# Surrogate-model predictions for real and hypothetical materials

With ML-r2SCAN+rVV10, we obtain for CrTe₂ in bilayer form (remark: this method failed a lab check) an energy per unit area required to separate the layers of 0.51 J m-2.
With ML-r2SCAN, we obtain for AlN(0001) with a Zr₃Cu₄Si₂ overlayer an interfacial energy γ of 1.7 J m-2.
Calculations on amorphous Sn73Ga22Al5 oxide with ML-r2SCAN (remark: a learned potential made the glass) yield a zero-frequency dielectric constant of 14.
With ML-r2SCAN+rVV10, we obtain for hexagonal GaS₂ (P6₃/mmc) a shear modulus μ of 18 GPa.
With ML-HSE06 + spin-orbit coupling, we obtain for the Si₀.₉₆₈₇₅Ge₀.₀₃₁₂₅/Si interface on GaAs(001) (remark: this method failed a lab check) a band offset CBM(second layer) − CBM(first layer) of 0.0 eV.
With ML-r2SCAN, we obtain for monoclinic La₅B₂N₆ (C2/m) a plasma energy ħω_p (r2SCAN) of 1.9 eV.
With ML-r2SCAN, we obtain for rhombohedral ordered BaTe₀.₂₅Se₀.₇₅ (R3m) (temperature: 300) a Tr(κL)/3 of the isotopically pure material at 300 K (BTE, r2SCAN functional) of 2.7 W m-1 K-1.
Calculations on amorphous Si48Hf44P8 oxide with ML-r2SCAN (remark: a learned potential made the glass) yield a zero-frequency dielectric constant of 8.
Calculations on the neutral V_Sr defect in orthorhombic Sr₆MgGa₂ (Immm) (Sr-rich) with ML-r2SCAN yield an E_form of 1.1 eV.
Calculations on the PbSnO₃/YInO₃ interface on SrZr₀.₅Ti₀.₅O₃(001) with an ML model of a dielectric-dependent hybrid + spin-orbit coupling (remark: this method failed a lab check) yield a band offset VBM(first layer) − VBM(second layer) of 0.4 eV.
With ML-r2SCAN, we obtain for monoclinic Y₄SbAsS₂ (P2/m) a formation enthalpy of -1.9 eV/atom.
With ML-HSE06, we obtain for the (111) face of cubic Li₂S (lithium sulfide) (Fm-3m) (from the bulk band edges) an ionisation energy of 5.1 eV.